Predictions of a model fitted to DFT for real and hypothetical materials (not simulated directly):

- BaLaMnRuO$_{6}$ (Pc): ML-r2SCAN+U shifted to the HSE06 gap onset of direct absorption at 10 per μm 1.8 eV
- K2AgGaCl6 (Fm-3m): ML-r2SCAN+rVV10 shifted to the HSE06 gap onset of direct absorption at 10 per μm 4.6 eV